Machine-learning estimates, not calculations

At the ML-predicted HSE06 hybrid DFT level, a complex of a phosphorus dopant on a silicon site and an yttrium dopant on a silicon site (PSi–YSi) in quartz (silica) [P3221] shows a binding energy (positive if they attract) (P_Si(-1) + Y_Si(-1) → P_Si–Y_Si(-2)) of 0.35 eV.

At the ML-predicted HSE06 hybrid DFT level, Si on C's site next to interstitial C in C [Fd-3m] shows a binding energy (positive if they attract) (Fermi level at mid-gap) of 1.21 eV.

According to estimated HSE06 hybrid DFT, a complex of a lithium dopant on an aluminum site and a zinc dopant on an aluminum site (LiAl–ZnAl) in rhombohedral perovskite lanthanum aluminate has a binding energy (positive if they attract) (Li_Al(+1) + Zn_Al(0) → Li_Al–Zn_Al(+1)) of 0.49 eV.

According to surrogate HSE06 hybrid DFT, a complex of an arsenic dopant on a silicon site and a germanium dopant on a silicon site (AsSi–GeSi) in zinc-blende silicon carbide has a binding energy (positive if they attract) (between neutral defects) of -0.05 eV.

At the ML-estimated HSE06 hybrid DFT level, a complex of a sulfur dopant on an oxygen site and a vacancy on the oxygen sublattice (SO–VO) in hafnon (hafnium silicate) shows a binding energy (positive if they attract) (between neutral defects) of 0.49 eV.

At the estimated HSE06 hybrid DFT level, a complex of a lithium dopant on an aluminum site and a strontium dopant on an aluminum site (LiAl–SrAl) in AlN (aluminum nitride) shows a binding energy (positive if they attract) (Fermi level at the conduction band's bottom) of -0.75 eV.

According to surrogate HSE06 hybrid DFT, a complex of a substitutional palladium dopant and a substitutional palladium dopant (PdSi–PdSi) in Si (silicon) has a binding energy (positive if they attract) (Fermi level at the valence band's top) of 0.79 eV.

At the ML-HSE06 hybrid DFT level, a complex of a sulfur dopant on a selenium site and a lithium interstitial defect (S_Se–Li_i) in 2H-tungsten diselenide [P63/mmc] shows a binding energy (positive if they attract) (S_Se(0) + Li_i(+1) → S_Se–Li_i(+1)) of -0.03 eV.